formula	space group	theory	absorption of a small sphere in water (400 to 700 nm) [μm²/μm³]
calcium gold arsenide CaAuAs	P63/mmc, No. 194	ML-r2SCAN	10.2
Zn35FeO36	P3m1	ML-r2SCAN	2.87
calcium nickel arsenide CaNiAs2	I4/mmm, No. 139	ML-r2SCAN	29.7
BaSiPd2Au6	I4mm, No. 107	ML-r2SCAN	20.3
Th2V2Ni3Rh intermetallic	P63/mmc, No. 194	ML-r2SCAN	11.8
Y2Zn15Ga3Au16 intermetallic	Amm2, No. 38	ML-r2SCAN	13.9
zirconium copper phosphide ZrCuP2	P4/nmm, No. 129	ML-r2SCAN	13.0
GaPd6Sn intermetallic	P4/mmm, No. 123	ML-r2SCAN	12.7
Pt2InSi2	C2/m	ML-r2SCAN	11.7
scandium zirconium selenide ScZr4Se8	R-3m, No. 166	ML-r²SCAN+rVV10	15.5
gallium platinum zinc boride GaPt3ZnB	P6/mmm, No. 191	ML-r2SCAN	15.9
V2Rh9Al intermetallic	P4/mmm, No. 123	ML-r2SCAN	6.70
VRhSi	Pnma	ML-r2SCAN	12.6
Al12Zn5Si8Pd5	P-31m, No. 162	ML-r2SCAN	9.5
Sc4VSnPd4Ru2	I4/mmm	ML-r2SCAN	14.7
La4TiLi3 intermetallic	Pmm2, No. 25	ML-r2SCAN	20.1